At the ML-r²SCAN level, IrPtMgAs (F-43m) shows an interband ε2 (5 eV) of 8.3.
At the ML-r²SCAN level, Mg4Pt15Ge (P4/mmm) shows an interband ε2 (5 eV) of 5.9.
According to ML-r2SCAN+rVV10, SnSr4Sb2 (C2/m) has an interband ε2 (5 eV) of 6.2.
At the ML-r²SCAN level, BaY4As2 (P42/mnm) shows an interband ε2 (5 eV) of 7.0.